Approximate values: calculated results with some random noise added.

System: Sb substituting for As at the Al<sub>0.25</sub>Ga<sub>0.75</sub>As/GaAs(001) heterointerface (1.56 x 10^14 cm^-2); functional: approximate HSE06; segregation energy (from the interior of Al0.25Ga0.75As): -0.12 eV.
We report the approximate r2SCAN segregation energy (from the interior of GaAs) for interfacial F_i in GaAs/Ge(001) (0.78 x 10^14 cm^-2) as -0.17 eV.
[approximate HSE06] The segregation energy (from the interior of Si) for the Cl interstitial at the interface between Ge and the Si(110) substrate (1.59 x 10^14 cm^-2) (remark: another sort of site lies lower) is -0.10 eV.
Going by approximate HSE06, the segregation energy (from the interior of Ge) for P in place of Ge at the interface of GaAs on Ge(110) (1.46×10¹⁴ per cm²) should be -0.1 eV.
As for As- or P-site N at the In<sub>0.5</sub>Ga<sub>0.5</sub>P-on-GaAs(001) interface (1.56 x 10^14 cm^-2), the segregation energy (from the interior of In0.5Ga0.5P) with approximate r2SCAN comes out at about 0.0 eV.
For bismuth substituted for germanium or silicon at the interface of Si<sub>0.75</sub>Ge<sub>0.25</sub> grown on Si(110) (1.19 x 10^14 cm^-2) (remark: the alloy is an ordered stand-in), the approximate r2SCAN segregation energy (from the interior of Si0.75Ge0.25) is about -0.02 eV.
The approximate r2SCAN functional places the segregation energy (from the interior of Si0.25Ge0.75) for substitutional Se on Ge or Si sites at the Ge/Si<sub>0.25</sub>Ge<sub>0.75</sub>(001) interface (1.59 x 10^14 cm^-2) (remark: the alloy is an ordered stand-in) at -0.1 eV.
With exchange and correlation described by approximate r2SCAN, the segregation energy (from the interior of InP) for Ga- or In-site Cd at the In<sub>0.5</sub>Ga<sub>0.5</sub>As-on-InP(001) interface (0.72 x 10^14 cm^-2) is -0.2 eV.
Result for Ga- or In-site B at the In<sub>0.25</sub>Ga<sub>0.75</sub>As-on-GaAs(001) interface (1.56 x 10^14 cm^-2), approximate r2SCAN level, segregation energy (from the interior of GaAs): -0.1 eV.
